Machine-learning estimates, not calculations

ML-estimated HSE06 gives a complex of Sr substituting for Y and a vacancy on the O site in bixbyite Y2O3 a pair binding energy (Sr_Y(-1) + v_O(+1) → Sr_Y–v_O(0)) of 0.51 eV.
ML-HSE06 predicts that an O interstitial beside a Li interstitial in β-Ga2O3 has a binding energy of the -1 complex of 1.68 eV.
ML-predicted HSE06 gives the P_Hf substitutional defect next to the Lu_Hf substitutional defect in monoclinic HfO2 (P21/c) (remark: shallow levels aren't counted) a transition level above valence band (-2/-4) of 5.29 eV.
ML-HSE06 gives the Nb_Si-Sn_Si complex in β-Si3N4 (remark: shallow levels aren't counted) a +1/0 ionization level above the VBM of 3.12 eV.
ML-HSE06 predicts that Nb substituting for Al paired with the B_Al substitutional defect at nearest-neighbour distance in α-Al2O3 has a binding energy of the pair in charge state -4 of 0.79 eV.
ML-predicted HSE06 gives the first-neighbour pair formed by N at a site normally held by O and a single Fe atom replacing Si in alpha-quartz SiO2 (P3221) (remark: shallow levels aren't counted) a thermodynamic +2/+1 level above the valence band of 0.53 eV.
estimated r2SCAN gives C_O bound to a nearest-neighbour O vacancy in the -2 charge state in La2O3 (P-3m1) (hexagonal) a long-range migration barrier of 2.16 eV.
ML-HSE06 gives Co interstitial with charge +1 in SiC (4H) a hopping barrier for long-range diffusion of 2.2 eV.
ML-HSE06 predicts that the In_Si-N_i pair in diamond cubic Si (Fd-3m) has a binding energy (positive if they attract) (between neutral defects) of 1.45 eV.
surrogate HSE06 predicts that substitutional Ca on the Sn site directly beside the N-on-O substitution in rutile SnO2 has a Fermi-level-dependent binding energy at the conduction band's bottom of -0.5 eV.
estimated HSE06 gives one Ni atom in place of a host Si atom next to Y on the Ge sublattice in zinc-blende SiGe (F-43m) (an ordered alloy) (remark: shallow levels aren't counted) a location of ε(0/-1) above the valence band edge of 0.52 eV.
estimated HSE06 gives Re on Hf's site next to interstitial F in HfSiO4 (I41/amd) a stabilization energy of the pair in Re_Hf(-1) + F_i(-1) → Re_Hf–F_i(-2) of -0.12 eV.
estimated HSE06 gives F on the Sb sublattice with a single Al atom replacing Ga as its nearest neighbour in zinc-blende GaSb a fixed-charge binding energy (q = 0) of 0.55 eV.
ML-predicted DFT (r2SCAN) gives diffusion of C-site vanadium via C vacancies in cubic TaC (tantalum carbide) (Fm-3m) (rock-salt) a migration barrier of 4.06 eV.
ML-predicted r2SCAN predicts that the +2 state of the interstitial C atom in Cu2O (Pn-3m) (cuprite) has a migration enthalpy of 1.06 eV.
ML-HSE06 predicts that interstitial Cr next to interstitial Cr in wurtzite GaN (remark: shallow levels aren't counted) has a (+3/+2) level measured from the valence band maximum of 0.9 eV.